Neural-network predictions for materials that may not exist (not simulated directly)

BaSb2Se4 (R-3m)
functional: ML-r²SCAN+rVV10
magnetic moment per atom: 0.00 μ_B/atom

Sn2TeO5 (Cmc21)
functional: ML-r²SCAN+rVV10
longitudinal elastic wave velocity (v_l): 3.4 km s⁻¹